Surrogate-model predictions

According to ML-estimated HSE06, chlorine at an interstitial site complexed with a silicon substitutional on phosphorus in zinc-blende indium monophosphide (space group F-43m) has a pair binding energy for Fermi energy at the conduction band edge (positive means attraction) of -0.07 eV.
According to ML-estimated HSE06, a manganese substitutional on hafnium complexed with a germanium substitutional on hafnium in monoclinic ordered Hf0.5Zr0.5O2 (space group Pc) (modeled as an ordered alloy) has a pair binding energy for Ge_Hf^{0} + Mn_Hf^{1-} ⇌ (Ge_Hf–Mn_Hf)^{1-} (positive means attraction) of 0.21 eV.
According to ML-predicted HSE06, a vacancy complexed with a substitutional hydrogen dopant in diamond (carbon) has a pair binding energy for H_C^{3-} + Va_C^{1-} ⇌ (H_C–Va_C)^{4-} (positive means attraction) of -0.03 eV.
At the ML-predicted HSE06 level, vanadium at an interstitial site complexed with an arsenic-on-gallium antisite defect in zinc-blende gallium monoarsenide (remark: shallow levels aren't counted) shows a trap level Et − Ev (1+/2+) of 0.23 eV.
At the ML-HSE06 level, beryllium at an interstitial site complexed with a scandium substitutional on aluminum in wurtzite aluminium nitride (remark: shallow levels aren't counted) shows a trap level Et − Ev (0/2+) of 3.75 eV.
According to ML-HSE06, interstitial Cu next to interstitial Li in zinc-blende GaSb (space group F-43m) has a pair binding energy for Cu_i^{1+} + Li_i^{1+} ⇌ (Cu_i–Li_i)^{2+} (positive means attraction) of -0.12 eV.
According to ML-HSE06, a silicon substitutional on gallium complexed with a carbon substitutional on gallium in beta-gallia has a pair binding energy for neutral pair from neutral constituents (positive means attraction) of 0.33 eV.
At the ML-estimated HSE06 level, carbon at an interstitial site complexed with an oxygen substitutional on selenium in 2H-tungsten(IV) selenide shows a pair binding energy for O_Se^{0} + C_i^{0} ⇌ (O_Se–C_i)^{0} (positive means attraction) of 0.62 eV.
At the ML-estimated HSE06 level, nitrogen at an interstitial site complexed with a silver substitutional on carbon in 4H-carborundum (space group P63mc) shows a pair binding energy for Fermi energy at the conduction band edge (positive means attraction) of -0.33 eV.
At the estimated HSE06 level, chlorine at an interstitial site complexed with a gallium substitutional on oxygen in monoclinic zirconium oxide (space group P21/c) shows a pair binding energy for Ga_O^{2-} + Cl_i^{1-} ⇌ (Ga_O–Cl_i)^{3-} (positive means attraction) of 0.36 eV.
At the ML-estimated HSE06 level, a tin substitutional on aluminum complexed with a chlorine substitutional on arsenic in zinc-blende aluminium arsenide (remark: shallow levels aren't counted) shows a donor ionization energy (0/1+) of 0.14 eV.
At the ML-estimated HSE06 level, a sulfur substitutional on oxygen complexed with a carbon substitutional on hafnium in monoclinic hafnium dioxide (remark: shallow levels aren't counted) shows a trap level Et − Ev (4+/6+) of 0.84 eV.
According to estimated HSE06, a substitutional sulfur dopant complexed with a substitutional phosphorus dopant in diamond-cubic germanium has a pair binding energy for Fermi energy at the valence band edge (positive means attraction) of 0.17 eV.
At the estimated HSE06 level, chromium at an interstitial site complexed with a vacant oxygen site in bixbyite indium sesquioxide (space group Ia-3) shows a pair binding energy for Va_O^{2+} + Cr_i^{3+} ⇌ (Va_O–Cr_i)^{5+} (positive means attraction) of -1.66 eV.
According to estimated HSE06, Al on Si's site next to Zn on Si's site in α-quartz SiO2 (space group P3221) has a pair binding energy for Al_Si^{0} + Zn_Si^{1+} ⇌ (Al_Si–Zn_Si)^{1+} (positive means attraction) of 1.14 eV.
At the ML-estimated HSE06 level, a titanium substitutional on tin complexed with a carbon substitutional on oxygen in tetragonal rutile tin(IV) oxide shows a pair binding energy for Fermi energy at the valence band edge (positive means attraction) of 0.81 eV.
According to surrogate HSE06, a vacant gallium site complexed with a lanthanum substitutional on gallium in 3C-gallium monophosphide has a pair binding energy for neutral pair from neutral constituents (positive means attraction) of 0.83 eV.
At the surrogate HSE06 level, a tungsten substitutional on germanium complexed with a phosphorus substitutional on germanium in zinc-blende Si0.5Ge0.5 (space group F-43m) (modeled as an ordered alloy) (remark: shallow levels aren't counted) shows a trap level Et − Ev (0/1+) of 1.03 eV.
At the estimated HSE06 level, Lu on Si's site next to interstitial H in diamond cubic Si (space group Fd-3m) (remark: shallow levels aren't counted) shows a donor ionization energy (0/1+) of 1.08 eV.
At the ML-HSE06 level, a vacant oxygen site complexed with a lanthanum substitutional on silicon in sinoite (disilicon dinitride oxide) shows a pair binding energy for La_Si^{1-} + Va_O^{0} ⇌ (La_Si–Va_O)^{1-} (positive means attraction) of 1.5 eV.
According to ML-HSE06, a nitrogen self-interstitial complexed with beryllium at an interstitial site in wurtzite gallium mononitride has a pair binding energy for neutral pair from neutral constituents (positive means attraction) of 3.25 eV.
According to ML-r2SCAN, yttrium-vacancy-assisted migration of yttrium-site calcium in rhombohedral yttrium oxide fluoride (YOF) (space group R-3m) (rhombohedral, net charge -4) has a migration barrier of 2.9 eV.
At the ML-predicted HSE06 level, a hafnium substitutional on aluminum complexed with a silver substitutional on aluminum in θ-aluminium oxide (space group C2/m) shows a pair binding energy for Ag_Al^{0} + Hf_Al^{1+} ⇌ (Ag_Al–Hf_Al)^{1+} (positive means attraction) of 0.27 eV.
According to ML-HSE06, Be on La's site next to C on La's site in hexagonal La2O3 (space group P-3m1) has a pair binding energy for Fermi energy at the conduction band edge (positive means attraction) of -0.49 eV.
At the ML-estimated r2SCAN level, As migration by the vacancy mechanism in Y3Al5O12 (space group Ia-3d) (garnet, on O's site, paired with a vacancy of O, charge +1) shows a migration barrier of 2.56 eV.
According to estimated r2SCAN, ruthenium hopping between interstitial positions in cubic zinc(II) sulfide (ZnS) (space group F-43m) (zinc-blende, net charge 0) has a migration barrier of 1.02 eV.
According to surrogate HSE06, carbon at an interstitial site complexed with beryllium at an interstitial site in cubic yttrium(III) oxide (remark: shallow levels aren't counted) has a trap depth Ec − Et (2−/0) of 0.45 eV.
According to ML-predicted HSE06, C migration by the interstitial mechanism in ZnO (space group P63mc) (wurtzite, charge 0) has a migration barrier of 1.72 eV.
According to ML-estimated HSE06, oxygen at an interstitial site complexed with an yttrium substitutional on silicon in β-trisilicon tetranitride has a pair binding energy for Y_Si^{1-} + O_i^{0} ⇌ (Y_Si–O_i)^{1-} (positive means attraction) of 1.01 eV.
At the ML-predicted HSE06 level, a vacant cerium site complexed with a zirconium substitutional on cerium in fluorite cerium(IV) oxide shows a pair binding energy for neutral pair from neutral constituents (positive means attraction) of 0.52 eV.
According to ML-estimated HSE06, a titanium substitutional on germanium complexed with a beryllium substitutional on germanium in tetragonal germanium oxide has a pair binding energy for neutral pair from neutral constituents (positive means attraction) of 0.27 eV.
At the ML-HSE06 level, potassium at an interstitial site complexed with a fluorine substitutional on oxygen in hafnon (hafnium(IV) silicate) (remark: shallow levels aren't counted) shows a trap level Et − Ev (2−/0) of 6.5 eV.